Properties predicted by machine learning for known or invented materials (not simulated directly):

Compound	Space group	Case	Functional	Migration energy ΔE_m [eV]
Cs2NaCoBr6	Immm, No. 71	migration of the Na vacancy, ion charge: 1, path: the easiest	ML-r2SCAN+U+rVV10 on a learned potential's paths	0.93
LaScO3	Pnma, No. 62	migration of the La vacancy, ion charge: 3, path: the easiest	ML-r2SCAN on a learned potential's paths	3.49
Ru7C3	P6_3mc, No. 186	migration of the Ru vacancy, path: the easiest	ML-r2SCAN on a learned potential's paths	2.42
In3GaN4	P-43m	In migration by the interstitial mechanism, charge: 3, path: the easiest	ML-r2SCAN+rVV10 on a learned potential's paths	1.05